Machine-learning estimates, not calculations

{"formula": "4H-SiC", "case": "Cu interstitial paired with a H atom at an interstitial site", "xc": "ML-HSE06", "binding energy (attraction positive) for Cu_i(+1) + H_i(-1) → Cu_i–H_i(0) [eV]": 1.19}
{"formula": "monoclinic HfO2", "sg": "P21/c", "case": "complex of Mo at a Hf site and Si replacing an O atom", "xc": "ML-predicted HSE06", "remark": "shallow levels aren't counted", "0/-1 thermodynamic level below the CBM [eV]": 2.09}
{"formula": "Au", "sg": "Fm-3m", "case": "vacancy-mediated Ge diffusion, fcc, on Au's site, paired with a vacancy of Au", "xc": "ML-r2SCAN", "hopping barrier for long-range diffusion [eV]": 0.29}
{"formula": "Hf0.5Zr0.5O2 in hafnia's polar orthorhombic form, with Hf and Zr in alternate (001) planes", "case": "Ga on Hf's site next to Sc on Hf's site", "xc": "surrogate HSE06", "binding energy at E_F = mid-gap [eV]": -0.09}
{"formula": "β-Ga2O3", "case": "complex of an Y atom occupying a Ga site and Zn replacing a Ga atom", "xc": "ML-HSE06", "stabilization energy of the pair in Y_Ga(0) + Zn_Ga(-1) → Y_Ga–Zn_Ga(-1) [eV]": 0.07}
{"formula": "wurtzite GaN", "sg": "P63mc", "case": "In_Ga-Cr_i complex", "xc": "ML-estimated HSE06", "remark": "shallow levels aren't counted", "(+2/+1) level measured from the valence band maximum [eV]": 1.66}
{"formula": "β-Si3N4", "case": "Fe at an interstitial site immediately neighbouring the Si_i defect", "xc": "ML-estimated HSE06", "binding energy at E_F = the valence band's top [eV]": -1.72}
{"formula": "crystalline InGaZnO4, with Ga and Zn ordered in rows", "case": "vacancy left by a missing Ga atom in the first coordination shell of a single Sb atom replacing In", "xc": "ML-estimated HSE06", "association energy for Sb_In(+2) + v_Ga(-3) → Sb_In–v_Ga(-1) [eV]": 1.94}
{"formula": "α-quartz SiO2", "case": "Al_Si substitutional defect next to a single Si vacancy", "xc": "surrogate HSE06", "binding energy of the pair in charge state +1 [eV]": 2.44}
{"formula": "orthorhombic YF3", "case": "Cu on interstitial sites, q = 0", "xc": "ML-estimated r2SCAN", "activation energy for migration [eV]": 0.73}
{"formula": "2H-MoS2", "sg": "P63/mmc", "case": "complex of zinc substituting for molybdenum and a V_Mo vacancy", "xc": "estimated HSE06", "remark": "shallow levels aren't counted", "-1/-2 level relative to the VBM [eV]": 0.72}
{"formula": "rutile GeO2", "sg": "P42/mnm", "case": "Te_O substitution next to a H_i interstitial", "xc": "ML-HSE06", "E_B (neutral) [eV]": 0.23}